Estimated by a model fitted to DFT

Compound, Space group, System, Functional, Migration barrier [eV]
3C-silicon carbide, No. 216, "Si-vacancy-assisted migration of Si-site Sr, charge state -2", surrogate HSE06, 4.22
CdTe, F-43m, "Pt migration by the interstitial mechanism, zinc-blende, charge 0", ML-HSE06, 0.72
Ge, Fd-3m, "Se migration by the vacancy mechanism, diamond-cubic, on Ge's site, paired with a vacancy of Ge, charge 0", surrogate r2SCAN, 1.38
θ-alumina, No. 12, "Al-vacancy-assisted migration of Al-site Re, charge state -4", ML-estimated r2SCAN, 2.64